formula & symmetry & case & functional & remark & result \\
\hline
P4/mmm NbIr(101) on a P21/c La2SiO5(100) substrate & - & - & ML-r²SCAN+rVV10 with HSE06 band edges & this method failed a lab check & n-type barrier height 2.0 eV \\
a-La–Hf–Ba–O–N (20 at.% La, 12.2 at.% Hf, 8.6 at.% Ba, 51.5 at.% O and 7.7 at.% N) & - & - & ML-r²SCAN with HSE06's shift & a learned potential made the glass; this method failed a lab check & estimated Tauc band gap 3.7 eV \\
WP2O3 & C2/m & - & ML-HSE & - & estimated band gap Eg 0.8 eV \\
WTeSe & Cm & W_Se + Se_W antisite pair, charge: 0 & ML-r²SCAN+rVV10 & - & formation energy of a close antisite pair 7.1 eV \\
MoIr2 & P4/m & Ir_Mo + Mo_Ir antisite pair, charge: 0 & ML-r²SCAN & - & formation energy of a close antisite pair 1.5 eV \\
TlCoZrC3 & P21/m & - & ML-HSE & - & estimated band gap Eg 0.0 eV \\
ordered MgBr0.5Cl1.5 & R-3m & substitutional selenium on the chlorine site (SeCl) & ML-HSE & further charges may be stable & E(+/0) - E_VBM 1.5 eV \\
MgTe & Fm-3m & (110) surface & ML-r²SCAN+rVV10 & - & ionisation energy 5.1 eV \\
La2BiNF & I-4m2 & - & ML-r²SCAN & - & plasma frequency 3.7 eV \\
AlSiO4·2H2O & P21/c & - & ML-r²SCAN & - & effective mass of electrons 0.5 m0 \\
amorphous As57Al29Zn14 oxide & - & - & ML-r²SCAN+rVV10 & a learned potential made the glass & dens. 4.0 g/cc \\
LaNi3 on GaP(001) & - & - & ML-r²SCAN & - & interface energy -1.2 J/m² \\